Predictions of a model fitted to DFT

[ML-DFT-r2SCAN] monoclinic CoTi4Zr (Cm, No. 8): ħω_p = 2.1 eV
[ML-DFT-r2SCAN] tetragonal Pt2Os5Re16Mn (I4/m, No. 87): ħω_p = 3.8 eV
[ML-DFT-r2SCAN] tetragonal RhIr3Fe9Mn5Ti12 (P4/mmm, No. 123): ħω_p = 2.9 eV
[ML-DFT-r2SCAN] tetragonal AuRuV2 (P4/nmm, No. 129): ħω_p = 3.6 eV